A machine-learned model estimated all of the following values to approximate the stated functional; they are not calculations or measurements. Some random noise has been added.

The interfacial work of separation for the Cd (0001)/M′-fergusonite-structured YTaO4 (-111) interface after the addition of chlorine at 1 monolayer coverage (remark: not checked against measurements), according to surrogate r2SCAN, is 0.0 J m-2.
Applied to an overlayer of Cr (110) on antifluorite-structured Na2O (111) with 7.7 atoms/nm² of nitrogen at the buried interface (remark: this method failed a lab check: a work of adhesion's change between two substrates), surrogate r²SCAN+rVV10 gives the relaxed film-substrate work of separation as 0.44 J m-2.
Density functional theory with surrogate r2SCAN puts the film-substrate work of separation (including relaxation, with the impurity remaining on the surface where it is more stable) for SrO-terminated cubic perovskite-structured SrTiO3 (001) coated with Nb (110), with carbon at 3/4 monolayer coverage at the boundary (remark: not checked against measurements) at 1.1 J m-2.
The surrogate r²SCAN+rVV10 number for the relaxed work of separation (impurity left on the energetically preferred surface) of Bi (0001) on Al2O3 (0001) (corundum type) with 9.5e14 atoms/cm² of fluorine where the two meet (remark: this method failed a lab check: a work of adhesion's change between two substrates) is 1.6 J m-2.
According to surrogate r2SCAN, the work of separation (relaxed separated slabs minus the joined interface, per unit area, with the impurity on its preferred side) for a layer of CoAl (110) on a substrate of Ta-terminated TaN (10-11) (tungsten carbide type) with boron at 12.2 atoms per nm² sandwiched between them (remark: not checked against measurements) equals 3.92 J m-2.
The surrogate r2SCAN functional places the relaxed adhesion energy (work per area to split the interface, minimized over which surface keeps the impurity) for the RuAl (110)-on-HfO2 (111) (baddeleyite type) interface carrying 4.1 magnesium atoms per square nanometre (remark: not checked against measurements) at 0.97 J m-2.
The surrogate r²SCAN+rVV10 prediction for the relaxed work of separation of the Cu3Au (111)/ZrO2 (101) (tetragonal zirconia type) stack with 5.9 atoms/nm² of fluorine between the layers (remark: this method failed a lab check: a work of adhesion's change between two substrates) is 1.3 J m-2.
Density functional theory with surrogate r²SCAN+rVV10 puts the interfacial work of separation for B-terminated aluminium diboride-structured VB2 (0001) coated with Ag (111), with 13.0 atoms/nm² of hydrogen at the boundary (remark: this method has passed no lab check, and failed one on pairs that react) at 0.5 J m-2.
Based on surrogate r2SCAN, the film-substrate work of separation (including relaxation, with the impurity remaining on the surface where it is more stable) for CuAu (101) bonded to TiSi2 (111) (C54 type) with 8.9e14 atoms/cm² of boron in between (remark: not checked against measurements) is estimated at about 1.9 J m-2.
Modelling Bi (0001)/B-terminated CuAl2-structured W2B (001) with chlorine at 1.71 monolayer coverage between film and substrate (remark: this method has passed no lab check, and failed one on pairs that react) with surrogate r²SCAN+rVV10, one finds that the relaxed film-substrate work of separation is 0.2 J m-2.
According to surrogate r²SCAN+rVV10, the relaxed separation work (lower of the values for leaving the impurity on the film or on the substrate) for the interface between Au (111) and rhombohedral oxyfluoride-structured YOF (0001) containing zirconium at an areal density of 4.0 nm^-2 (remark: this method failed a lab check: a work of adhesion's change between two substrates) equals 1.14 J m-2.
Next is an overlayer of TiN (001) on sinoite-structured Si2N2O (110) with carbon at 9.5 atoms per nm² at the buried interface (remark: this method failed its lab check), where surrogate r²SCAN+rVV10 puts the relaxed film-substrate work of separation at 1.4 J m-2.
The work of adhesion (energy per area to part the interface into relaxed surfaces, leaving the impurity where the energy is lower) obtained with surrogate r²SCAN+rVV10 for Cr (110) in contact with Fe2P-structured Pd2Si (11-21) across an interface containing 8.5 hydrogen atoms per square nanometre (remark: this method has passed no lab check, and failed one on pairs that react) is 2.60 J m-2.
For the relaxed work of separation (impurity left on the energetically preferred surface) of the Au (111)/rhombohedral trifluoride-structured AlF3 (11-20) stack with silicon at a dose of 9.4e14 cm^-2 between the layers (remark: not checked against measurements), surrogate r2SCAN yields 0.1 J m-2.
Evaluating the relaxed work of separation for a layer of Cu (111) on a substrate of Al2O3 (11-20) (corundum type) with 5.6 atoms of magnesium per square nanometre sandwiched between them (remark: not checked against measurements) with surrogate r2SCAN gives about 1.2 J m-2.
The surrogate r²SCAN+rVV10 value of the work of separation (relaxed, with the impurity staying on whichever surface gives the lower energy) for Pd (111) on BaO-terminated cubic perovskite-structured BaSnO3 (001) with fluorine at 6.9 atoms per nm² trapped beneath the film (remark: this method failed a lab check: a work of adhesion's change between two substrates) is 1.1 J m-2.
Our surrogate r2SCAN estimate of the interfacial work of separation (both surfaces relaxed, impurity retained by the one that binds it more strongly) for Fe (110) on Co2Si-structured Ni2Si (210) with 1.1e15 fluorine atoms per square centimetre where the two meet (remark: not checked against measurements) is 0.6 J m-2.
